Compound  Symmetry  Functional  Estimated VBM–CBM gap [eV]
SnAsSe  Pmn21  ML-HSE06  0.00